# Properties predicted by machine learning for possibly hypothetical materials (not simulated directly)

compound  space group  method  remark  result
GaPO₄ (01−12)/TiAl (101) interface  -  ML-r2SCAN+rVV10 with HSE06 band edges  -  barrier height Φ_Bn 2.12 eV
non-crystalline SiO₂-La₂O₃ (31.6 mol% La₂O₃, balance SiO₂)  -  ML-r2SCAN  a learned potential made the glass  predicted energy gap including band tails 4.55 eV
Hg₂BaF₆  I4/mmm, #139  ML-r2SCAN  -  formation energy per atom -2.45 eV atom⁻¹
La6HfAs2S14  P63  ML-r2SCAN  -  effective mass of electrons 1.80 m0